CdZnTe2(001) with a PdSn overlayer by ML-r²SCAN with HSE06 band edges (remark: this method failed a lab check) => n-type barrier height 0.69 eV
orthorhombic Nb3TlSi (Pmn2_1) by ML-PBEsol with spin–orbit coupling => ρ(300 K) 87 μΩ·cm
a-ZrO2 covered by largely disordered CdTc, interfacial oxygen 2 nm⁻² by ML-r2SCAN (remark: a learned potential made the glass; this method failed a lab check) => eWF 4.24 eV
PdS(001) grown on GaAs(110) by ML-r²SCAN+rVV10 with HSE06 band edges => VBO (PdS relative to GaAs) -0.54 eV
orthorhombic Na2TbWO4(PO4) (Ibca) by ML-r²SCAN+U => electron band mass 3.6 m0
monoclinic La2ZnSb2 (C2/m) by ML-r2SCAN => formation energy per atom -1.09 eV atom⁻¹
amorphous Fe11Ni5W22Zr62 by ML-r2SCAN (remark: a learned potential made the glass) => ΔE_form 0.14 eV atom⁻¹
amorphous La0.68Si0.29Ti0.03O1.66 by ML-r2SCAN (remark: a learned potential made the glass) => energy of formation per atom -3.47 eV atom⁻¹
amorphous Zr0.61Hf0.25Nb0.14O2.07 by ML-r2SCAN (remark: a learned potential made the glass) => εs 22.9
monoclinic Zn2Ga3 (C2/m) by ML-HSE06 => estimated energy band gap 0.00 eV
interface between Au(111) and CoSi(001) by ML-r²SCAN+rVV10 (remark: this method failed a lab check) => work of separation (WoS) 2.49 J/m²
SrSnO3/LaSc0.5Lu0.5O3 heterojunction, pseudomorphic on NaNbO3(001) by an ML model of a dielectric-dependent hybrid with spin–orbit coupling (remark: this method failed a lab check) => VBO (SrSnO3 relative to LaSc0.5Lu0.5O3) -1.25 eV
hexagonal barium nickelate (P6_3/mmc), Ba vacancy hopping, ion charge: 2, path: the easiest by ML-r²SCAN+U on a learned potential's paths => E_mig 2.73 eV
hexagonal TiPt5 (P-62m), (0001) face by ML-RPBE => Ead of O using RPBE 1.22 eV
orthorhombic Th2O (Pbcn), (110) face by ML-r2SCAN => WF 2.93 eV
rhombohedral CaBiO3 (R3) by ML-HSE06 => ε∞ 4.46